Machine-learning estimates, not calculations

crystal	functional	remark	work of separation per unit area [J/m²]
Pm-3m LaCd(110) on Pnnm CaBr2(110)	ML-r2SCAN+rVV10	this method failed a lab check: work of separation	0.5